Rough figures, taken from calculations and perturbed at random.

With approximate DFT (r2SCAN), the metastable donor level (+1/0) above E_v for a Si-on-Y substitution complexed with a Ge-on-Y substitution in cubic Y2O3 (Ia-3) is about 2.0 eV.
In the case of BeAu on O-terminated diamond(001) (remark: this method failed its lab check), the hole Schottky barrier from approximate r²SCAN with HSE06 band edges is about 2.63 eV.
We consider As- or P-site S at the In0.5Ga0.5As-on-InP(001) interface (1.43 x 10^14 cm^-2), for which the approximate hybrid DFT (HSE06) energy to transfer the dopant from the InP interior to the interface is 0.0 eV.
For Cl on C's site next to P on C's site in 4H-SiC (P63mc) (remark: Cl_C–P_C(+4) may not be converged), we find the approximate DFT (r2SCAN) pairing energy (energy cost of separating the pair) for (Cl_C–P_C)•••• from Cl_C••• + P_C• to be about -1.4 eV.
Modelling a Mg-on-Al substitution complexed with a Mg-on-Al substitution in AlN with approximate DFT (r2SCAN), one finds that the acceptor level (0/-1) above E_v is about 0.72 eV.
Approximate hybrid DFT (HSE06) | H in an interstitial position complexed with a vacancy on the S sublattice in zinc-blende ZnS | metastable donor level (+1/0) below E_c | about 1.01 eV
Here the pairing energy (energy cost of separating the pair) for (Al_Ge–As_Ge)× from Al_Ge′ + As_Ge• for an As-on-Ge substitution complexed with an Al-on-Ge substitution in rutile GeO2 (P42/mnm) is given by approximate DFT (r2SCAN) as about 0.83 eV.
The approximate DFT (r2SCAN) value of the unrelaxed work of separation for Ta3Pt on amorphous SiO2 (remark: a learned potential made the glass) is 1.4 J/m².
For the pairing energy (energy cost of separating the pair) for neutral defects for a substitutional Pt impurity complexed with a substitutional B impurity in Si, the approximate hybrid DFT (HSE06) value is about 0.4 eV.
The approximate hybrid DFT (HSE06) number for the metastable transition level (+6/+5) below E_c of Li in an interstitial position complexed with a C-on-O substitution in monoclinic HfO2 (remark: C_O–Li_i(+5) may not be converged) is 4.66 eV.
According to approximate PBE0, the double donor level (+2/+1) above E_v for F on O's site next to La on Hf's site in monoclinic HfO2 (P21/c) (remark: the host may rearrange around F_O–La_Hf(+2)) equals 0.6 eV.
